crystal & method & remark & estimated band gap including tail states [eV] \\
\hline
amorphous Mg56Al22Ta22 oxide & ML-DFT-r2SCAN & a learned potential made the glass & 4.0 \\